# Values estimated by a neural network for real and hypothetical materials (not first-principles results)

Calculations on CeTl3 [Pm-3m] with ML-GGA-PBEsol yield a phonon-limited resistivity at 300 K of 25.2 μΩ cm.
With ML-r2SCAN meta-GGA, we obtain for Hf2S [C2/m] a phonon-limited resistivity at 300 K of 81 μΩ cm.
With ML-r2SCAN meta-GGA, we obtain for La$_{20}$Ga$_{3}$Sb$_{3}$Te$_{6}$ [P$\bar{6}$2m, no. 189] a phonon-limited resistivity at 300 K of 139 μΩ cm.
With ML-r2SCAN meta-GGA, we obtain for HfSc3 [Cm] a phonon-limited resistivity at 300 K of 107 μΩ cm.
With ML-r2SCAN meta-GGA, we obtain for Sc$_{24}$Cu$_{3}$IrRu$_{4}$ [R$\bar{3}$m, no. 166] a phonon-limited resistivity at 300 K of 206 μΩ cm.
Calculations on ScMn6Ga2Ge4 [P-6m2] with ML-r2SCAN meta-GGA yield a phonon-limited resistivity at 300 K of 70 μΩ cm.
Calculations on PrCuPt [R-3m] with ML-r2SCAN meta-GGA yield a phonon-limited resistivity at 300 K of 28.0 μΩ cm.
Calculations on Hf$_{2}$Cr$_{13}$CoGe$_{13}$ [P6/mmm, no. 191] with ML-GGA-PBEsol yield a phonon-limited resistivity at 300 K of 117 μΩ cm.
Calculations on TbAuCd [P$\bar{6}$2m, no. 189] with ML-GGA-PBEsol yield a phonon-limited resistivity at 300 K of 39.1 μΩ cm.
Calculations on FeS [Fm$\bar{3}$m, no. 225] with ML-GGA-PBEsol yield a phonon-limited resistivity at 300 K of 50 μΩ cm.
With ML-r2SCAN meta-GGA, we obtain for Ir$_{2}$Au$_{6}$S$_{8}$BrF$_{3}$ [C2/m, no. 12] a phonon-limited resistivity at 300 K of 60 μΩ cm.
With ML-r2SCAN meta-GGA, we obtain for RaHfN$_{2}$ [R$\bar{3}$m, no. 166] a phonon-limited resistivity at 300 K of 66 μΩ cm.